Surrogate-model predictions

Task: estimate the ML-predicted r²SCAN+rVV10 result for a film of GaPO4(0001) on InF3(0001).
Answer: work of separation 2.15 J m⁻²

Task: estimate the ML-predicted r²SCAN+rVV10 result for a film of tetragonal HfO2(001) on RbDyO2(0001).
Answer: work of separation 0.27 J m⁻²